Machine-learning estimates, not calculations

- monoclinic HfO2 in P21/c, Be_Hf-P_Hf complex: estimated HSE06 binding energy (positive if they attract) (Be_Hf(-2) + P_Hf(-1) → Be_Hf–P_Hf(-3)) 0.33 eV